Ga6NV10 [P-31m, no. 162], neutral N vacancy, N-rich growth conditions by ML-r2SCAN -> formation energy 3.6 eV
Sc7Tl7Cd7In14Hg2 [P1], neutral Cd vacancy, Cd-rich by ML-r2SCAN -> formation energy 0.1 eV
In5Zn24 [I-43m, no. 217], neutral Zn vacancy, Zn-rich growth conditions by ML-r2SCAN -> formation energy 0.0 eV
Ag2FeO6Te [R-3, no. 148], neutral O vacancy, O-rich growth conditions by ML-r2SCAN+U -> formation energy 1.4 eV